{"formula": "N", "sg": "Fd-3m, No. 227", "case": "at 300 K", "xc": "ML-r²SCAN", "monoisotopic lattice thermal conductivity [W/(m·K)]": 34}
{"formula": "nickel molybdenum oxide Ni₇MoO₁₆", "sg": "P-1, No. 2", "case": "at 300 K", "xc": "ML-r²SCAN+U", "monoisotopic lattice thermal conductivity [W/(m·K)]": 19.9}
{"formula": "Ca₃Ge₂C₄", "sg": "P2₁/c, No. 14", "xc": "ML-r²SCAN+rVV10", "lattice contribution to the thermal conductivity at 300 K (directional average, single isotope per element, r2SCAN + BTE) [W/(m·K)]": 4.4}
{"formula": "cadmium manganese chromium sulfide CdMnCr₄S₈", "sg": "F-43m, No. 216", "case": "at 300 K", "xc": "ML-r²SCAN", "monoisotopic lattice thermal conductivity [W/(m·K)]": 13.5}
{"formula": "lithium beryllium tin telluride Li₂BeSnTe₄", "sg": "Cc, No. 9", "case": "temperature: 300", "xc": "ML-r²SCAN", "lattice contribution to the thermal conductivity at 300 K (directional average, single isotope per element, r2SCAN + BTE) [W/(m·K)]": 4.2}
{"formula": "Sc₂TeSe₂", "sg": "Immm, No. 71", "xc": "ML-r²SCAN", "lattice contribution to the thermal conductivity at 300 K (directional average, single isotope per element, r2SCAN + BTE) [W/(m·K)]": 6.0}
{"formula": "TaSeO₄", "sg": "P2₁/c, No. 14", "case": "at 300 K", "xc": "ML-r²SCAN+U", "monoisotopic lattice thermal conductivity [W/(m·K)]": 2.79}
{"formula": "SrClF", "sg": "P4/nmm, No. 129", "xc": "ML-r²SCAN", "lattice contribution to the thermal conductivity at 300 K (directional average, single isotope per element, r2SCAN + BTE) [W/(m·K)]": 3.3}
{"formula": "Na₂SnS₂O₈", "sg": "R-3m, No. 166", "xc": "ML-r²SCAN", "lattice contribution to the thermal conductivity at 300 K (directional average, single isotope per element, r2SCAN + BTE) [W/(m·K)]": 0.87}
{"formula": "Zn₂Si₃O₈", "sg": "P4₃32, No. 212", "xc": "ML-r²SCAN", "lattice contribution to the thermal conductivity at 300 K (directional average, single isotope per element, r2SCAN + BTE) [W/(m·K)]": 12.7}
{"formula": "MoHfCaH₈N₂O₇", "sg": "P-1, No. 2", "xc": "ML-r²SCAN", "lattice contribution to the thermal conductivity at 300 K (directional average, single isotope per element, r2SCAN + BTE) [W/(m·K)]": 1.37}
{"formula": "lanthanum bismuth oxide La₃BiO₆", "sg": "Fm-3c, No. 226", "xc": "ML-r²SCAN", "lattice contribution to the thermal conductivity at 300 K (directional average, single isotope per element, r2SCAN + BTE) [W/(m·K)]": 2.76}
{"formula": "AlBe₂PN₄", "sg": "I-42m, No. 121", "xc": "ML-r²SCAN", "lattice contribution to the thermal conductivity at 300 K (directional average, single isotope per element, r2SCAN + BTE) [W/(m·K)]": 148}
{"formula": "Ba₃Ge₂PdO₈", "sg": "P-1, No. 2", "case": "at 300 K", "xc": "ML-r²SCAN", "monoisotopic lattice thermal conductivity [W/(m·K)]": 1.71}
{"formula": "iron sodium sulfide FeNaS₂", "sg": "R-3m, No. 166", "case": "at 300 K", "xc": "ML-r²SCAN", "monoisotopic lattice thermal conductivity [W/(m·K)]": 3.22}
{"formula": "CaGe₂O₅", "sg": "P4/nmm, No. 129", "case": "at 300 K", "xc": "ML-r²SCAN+U", "monoisotopic lattice thermal conductivity [W/(m·K)]": 6.4}